# Approximate values from a learned model for materials that may not exist

Calculations on CsRb3Na2Fe2O5 in C2/m with ML-r2SCAN+U yield a hole eff. mass of 16.1 m_0.
Calculations on a (0001)-oriented Ti3C surface in R-3m with ML-r2SCAN yield a surface energy of 2.05 J m⁻².
Calculations on Ni3Fe2(SeO3)6 in R-3c with ML-r2SCAN+U yield a hole eff. mass of 11.5 m_0.
Calculations on Ge-Te glass (38 at.% Te, balance Ge) with ML-r2SCAN+rVV10 (remark: a learned potential made the glass) yield a ρ of 5.45 g/cm³.
Calculations on Li7Al2AtH14 in R-3 with ML-r2SCAN+rVV10 (remark: without LO-TO splitting) yield an ω_max(Γ) of 1888 1/cm.
Calculations on a Cu(111) contact to single-layer ZrS2 with ML-r2SCAN+rVV10 with HSE06 band edges (remark: this method failed a lab check) yield an n-type barrier height of 0.33 eV.
With ML-r2SCAN+rVV10, we obtain for a (0001)-oriented PtSnSb4 surface in P-3m1 a work function of 4.46 eV.
With ML-r2SCAN, we obtain for Lu4Ti2AgGeC3 in P4mm an ωp of 2.86 eV.
Calculations on the interface between PtBi2 and GaN(10-10) with ML-r2SCAN with HSE06 band edges (remark: this method failed a lab check) yield an n-type barrier height of 1.30 eV.
Calculations on Nb6SnSe in P-1 with ML-r2SCAN+rVV10 yield a predicted energy gap of 0.00 eV.
Calculations on Ca2CuTaO6 in P21/c (temp. 300 K) with ML-r2SCAN+U yield a monoisotopic lattice thermal conductivity of 5.7 W m⁻¹ K⁻¹.
With ML-r2SCAN+rVV10, we obtain for LiPd(0001) (P-6m2) deposited on Co2FeSi(100) (Fm-3m) (remark: this method failed a lab check) a work of separation W_sep of 3.81 J m⁻².